None of the values below was calculated or measured; each is a machine-learned estimate of what the named method would yield. Some random noise has been added.

With exchange and correlation described by ML-HSE06, the neutral-pair binding energy (positive when the pair is more stable than its separate neutral parts) for the 1NN complex of one Li atom in an interstitial position with a single Mg atom replacing Ge in germanium is 1.4 eV.
We consider a complex of N substituting for O and a single Mn atom replacing Si at nearest-neighbour separation in hafnon, HfSiO4 (remark: all defects neutral), for which the ML-HSE06 pairwise binding energy is about 1.87 eV.
If you need the best-site segregation energy (interface minus semiconductor interior) for the NiSi/SiGe(001) interface with substitutional Sn (remark: an idealized interface), ML-r2SCAN gives -0.9 eV.
System: the Li_i defect at the buried interface of amorphous La0.6Al0.4O1.5-covered Ge(001) (remark: an idealized interface; a learned potential made the glass); functional: ML-r2SCAN; segregation energy: -2.5 eV.
The ML-r2SCAN dopant segregation energy for the Ru interstitial at the junction of Be and Si(110) (remark: an idealized interface) is about -2.44 eV.
[ML-r2SCAN] The interface segregation energy for a single N atom replacing Ge in the interfacial region of CoSi/Ge(001) (remark: an idealized interface) is -2.0 eV.
Question: For an interstitial B atom trapped by a single Mg3V defect in silicon (remark: all defects neutral), what is the stepwise interstitial binding energy in ML-HSE06? Answer: 3.0 eV.
Here the defect-pair binding energy for a single Cu interstitial and a single Pd interstitial on neighbouring sites in Ge (Fd-3m) (remark: all defects neutral) is given by ML-HSE06 as 0.43 eV.
Within the ML-HSE06 approximation, the neutral complex binding energy for the B vacancy as a nearest neighbour of Ba substituting for B in bulk hexagonal BN takes the value about 3.1 eV.
For the neutral binding energy (referenced to the two isolated neutral defects, positive if pairing is favoured) for In on the Ge sublattice directly beside the Cd-on-Ge substitution in SiGe, ordered as zinc blende (the real alloy is random), the ML-HSE06 value is about 0.5 eV.
For a system consisting of an interface between YZn3 (relaxed from COD 2106397) and Si(110) containing a single Ge atom replacing Si (remark: an idealized interface), the ML-r2SCAN dopant segregation energy (positive if the dopant prefers the semiconductor interior to every interface site) is -0.1 eV.
The short answer is that the ML-r2SCAN work of separation (relaxed, with the impurity staying on whichever surface gives the lower energy) for Au(001) in contact with α-MoB-type WB(112) across an interface containing 1.2e15 C atoms per square centimetre (remark: not checked against measurements) is about 0.9 J/m².
For reference, the ML-HSE06 neutral binding energy (referenced to the two isolated neutral defects, positive if pairing is favoured) for a single Sc interstitial and the Au-on-Zr substitution in adjacent positions in the monoclinic ZrO2 lattice is 6.5 eV.
For the film-substrate work of separation (including relaxation, with the impurity remaining on the surface where it is more stable) of RuAl(110) in contact with WB(112) (α-MoB structure) across an interface containing 10.4 atoms of Cl per square nanometre (remark: not checked against measurements), ML-r2SCAN yields 0.4 J/m².
Modelling interstitial H bound to a cluster of two N substituted next to a vacancy in Ge (Fd-3m) with ML-HSE06, one finds that the capture energy (drop in energy on adding one neutral interstitial to the neutral cluster) is about 2.4 eV.
The ML-HSE06 value of the pair binding energy (neutral charge states, negative if unbound) for Re on the Mo sublattice paired with the Ta_Mo substitutional defect at nearest-neighbour distance in monolayer MoSe2 is 0.95 eV.
Entry for interstitial Pt trapped by the In4V cluster in Ge (Fd-3m): ML-HSE06 interstitial trapping energy (energy before capture minus energy after, neutral charge states throughout) = 1.3 eV.
Using ML-r2SCAN, we find that the relaxed adhesion energy (work per area to split the interface, minimized over which surface keeps the impurity) for the Cr(110)/bixbyite-type Y2O3(110) junction incorporating 1.1e15 N atoms per square centimetre (remark: not checked against measurements) is 1.0 J/m².
